Estimated by a model fitted to DFT

ML-predicted HSE06 predicts that the Si–vacancy complex (SiTi–VSr) in antiferrodistortive TiSrO3 has an E_b (neutral defects, isolated defects minus complex) of 0.1 eV.
surrogate HSE06 predicts that the C–Cu complex (C_{i}–Cu_{i}) in baddeleyite (ZrO2) has an E_b (C_{i}^2- + Cu_{i}^- ⇌ (C_{i}-Cu_{i})^3-, isolated defects minus complex) of 0.64 eV.
ML-HSE06 predicts that Mg on C's site next to P on Si's site in 4H-SiC [P63mc] has an E_b (Mg_{C}^+ + P_{Si}^+ ⇌ (Mg_{C}-P_{Si})^2+, isolated defects minus complex) of 0.69 eV.
estimated HSE06 predicts that the La–C complex (La_{Al}–C_{i}) in corundum (Al2O3) (remark: shallow levels aren't counted) has a (0/+) CTL above the VBM of 3.94 eV.